Co<sub>2</sub>MnGe(111) (Fm-3m)/Na<sub>2</sub>Te(111) (Fm-3m) stack | ML-r2SCAN+rVV10 with HSE06 band edges (remark: this method failed a lab check) | Schottky barrier Φ<sub>n</sub>: 0.27 eV
NbSe<sub>2</sub>(0001) (P6<sub>3</sub>/mmc)/AlN(11-20) (P6<sub>3</sub>mc) stack | ML-r2SCAN+rVV10 with HSE06 band edges (remark: this method failed a lab check) | Schottky barrier Φ<sub>n</sub>: 4.21 eV
Ru(0001) (P6<sub>3</sub>/mmc)/V<sub>2</sub>O<sub>5</sub>(001) (P2<sub>1</sub>/m) stack | ML-r2SCAN+rVV10 with HSE06 band edges (remark: this method failed a lab check) | Schottky barrier Φ<sub>n</sub>: 0.27 eV
Pt<sub>2</sub>Si(112) (I4/mmm)/Ba<sub>2</sub>In<sub>2</sub>O<sub>5</sub>(100) (Ima2) stack | ML-r2SCAN+rVV10 with HSE06 band edges (remark: this method failed a lab check) | Schottky barrier Φ<sub>n</sub>: 1.15 eV
P63/m Nb3Se4(10-10) on F-43m BN(111)A, fit 3 | ML-r2SCAN+rVV10 with HSE06 band edges (remark: this method failed a lab check) | Schottky barrier Φ<sub>n</sub>: 2.97 eV
P42/mnm IrO2(101) on C2/c Nb2O5(001) | ML-r2SCAN+rVV10 with HSE06 band edges (remark: this method failed a lab check) | Schottky barrier Φ<sub>n</sub>: 1.39 eV
FeNi<sub>3</sub>(100) (Pm-3m)/As<sub>2</sub>Te<sub>3</sub>(001) (C2/m) stack | ML-r2SCAN+rVV10 with HSE06 band edges (remark: this method failed a lab check) | Schottky barrier Φ<sub>n</sub>: 0.05 eV
Hf<sub>3</sub>Si<sub>2</sub>(110) (P4/mbm)/AlTaO<sub>4</sub>(010) (Pbcn) stack | ML-r2SCAN+rVV10 with HSE06 band edges (remark: this method failed a lab check) | Schottky barrier Φ<sub>n</sub>: 0.50 eV